Surrogate-model predictions for real and hypothetical materials (not first-principles results)

| Compound | Method | Specific mass [g/cm^3] |
|---|---|---|
| a-Y-Si-O-N (cation ratio Y:Si = 53:47, N/(N+O) = 0.36) | an ML model of a learned potential | 4.23 |
| a-Si–As–Se–S (12 at.% Si, 22 at.% As, 19 at.% Se and 47 at.% S) | an ML model of a learned potential | 2.78 |
| amorphous Si36Mg34Y30 oxide | an ML model of a learned potential | 3.60 |
| amorphous Mg69Ti23Si8 oxide | an ML model of a learned potential | 3.35 |
| a-MgAlSiYO$_x$ (Mg:Al:Si:Y = 44:38:10:8) | an ML model of a learned potential | 3.10 |
| a-SrYSiO$_x$ (Sr:Y:Si = 62:21:17) | an ML model of a learned potential | 4.27 |
| amorphous Mg83Ta17 oxide | an ML model of a learned potential | 4.43 |
| amorphous Ge34Ga13Se46Te7 | an ML model of a learned potential | 4.77 |
| a-Ga–Ge–Te–S (6 at.% Ga, 6 at.% Ge, 75 at.% Te and 13 at.% S) | an ML model of a learned potential | 5.28 |
| amorphous S20As10Se70 | an ML model of a learned potential | 3.71 |
| amorphous Ta51Si34Mg15 oxide | an ML model of a learned potential | 5.05 |
| a-SiTaLaSrO$_x$ (Si:Ta:La:Sr = 54:22:19:5) | an ML model of a learned potential | 4.40 |